All results below come from a machine-learned surrogate that estimates what the named method would give; none is a calculation or measurement. Some random noise has been added.

The surrogate HSE06 result for the pair binding energy (energy of the isolated neutral defects minus that of the neutral pair) of As on the O sublattice paired with a vacancy on the O sublattice at nearest-neighbour distance in LaAlO3 (R-3c) is 3.7 eV.
The surrogate HSE06 data give the neutral binding energy (referenced to the two isolated neutral defects, positive if pairing is favoured) for the Fe_i defect and Ca substituting for Si on neighbouring sites in zircon, ZrSiO4 as 6.9 eV.
Entry for the 1NN complex of an extra S atom between lattice sites with Sn on the Si sublattice in 4H-SiC: surrogate HSE06 pair dissociation energy (energy needed to split the neutral pair into isolated neutral defects) = about 0.97 eV.
For the first-neighbour pair formed by Br occupying one N site and a vacant N site in GaN (P63mc) (remark: all defects neutral), the pairwise binding energy expected from surrogate HSE06 is 1.9 eV.
For the pairing energy (isolated neutral defects minus neutral pair, positive if bound) of the first-neighbour pair formed by C occupying one P site and Mo occupying one In site in zinc-blende InP, surrogate HSE06 yields 1.0 eV.
Going by surrogate HSE06, the binding energy (energy released when two neutral defects form a neutral pair) for the Ca-on-Zn substitution in the first coordination shell of an extra Au atom between lattice sites in wurtzite ZnO should be 0.2 eV.
This section concerns the first-neighbour pair formed by the N interstitial and Ca on the Sn sublattice in rutile SnO2, whose pair binding energy (energy of the isolated neutral defects minus that of the neutral pair) in surrogate HSE06 is 2.0 eV.
Checked the surrogate HSE06 defect-pair binding energy for a defect pair in Cu2O (Pn-3m) with Zr at a site normally held by Cu next to the H interstitial (remark: all defects neutral) and got 1.87 eV.
